1. YCo3In2 [Pnma]: ML-DFT (r2SCAN) plasma frequency 2.19 eV